ML estimates.

With ML-DFT (r2SCAN), we obtain for Ag6SiF12 [R-3] an imaginary part of the interband dielectric function at 1 eV of 1.19.
With ML-r²SCAN with spin–orbit coupling, we obtain for InTaOBr2N2 [C2] a spin splitting ΔEVB of 7.51 meV.
Calculations on C5H4BeN3O [P-1] with ML-r²SCAN+rVV10 yield a θD of 374 K.
With ML-DFT (r2SCAN), we obtain for Zn15PdP32 [P1] a volumetric mass density of 3.72 g/cm3.
Calculations on Ga4HgP4Se [R3m] with ML-r²SCAN+rVV10 yield a predicted derivative of the smallest direct gap with respect to ln V of -5.76 eV.
Calculations on Bi10Y12YbTe16 [C222] with ML-r²SCAN+rVV10 yield a Pugh's ratio B/G of 1.72.
Calculations on Rh4Zn9Ti3Sc2Mg [R-3m] with ML-DFT (r2SCAN) yield an atomisation energy per atom of 3.59 eV per atom.
With ML-DFT (r2SCAN), we obtain for PdMgY [Cmmm] a dip reflectance of 40.2 %.
With ML-DFT (r2SCAN), we obtain for Ga3Ir2Ca2 [C2] a ρλ along the worst axis of 37.6 ×10⁻¹⁶ Ω m².
With ML-r²SCAN+rVV10 with HSE06 band edges, we obtain for Pm-3m ZrIr3(100) on Imma MgB7(001) (remark: this method failed a lab check) a hole Schottky barrier of 1.20 eV.
Calculations on CaSr5S6 [C2/m] (temp. 300 K) with ML-r²SCAN+rVV10 yield an anharmonic phonon line width in % of frequency (heat-capacity-weighted average) of 1.20.
With ML-DFT (r2SCAN), we obtain for ordered Ba2.25Sr0.75Te2O9 [P-3m1] a vibrational free energy at 50 K of 60.9 meV/atom.
Calculations on Pt2Pd4Nd3 [Amm2] with ML-DFT (r2SCAN) yield a light transmittance τv of a 10 nm layer of 23.5 %.
Calculations on SnNaSbTe3 [P3m1] with ML-r²SCAN+rVV10 shifted to the HSE06 gap yield a birefringence in the long-wavelength limit of 0.50.
Calculations on Ru3InHf4 [Pmmm] with ML-DFT (r2SCAN) yield a shear wave velocity of 2.43 km s⁻¹.
With ML-DFT (r2SCAN), we obtain for In5Rh2Ca [Immm] a −Re(ε)/Im(ε) at a wavelength of 633 nm of 0.36.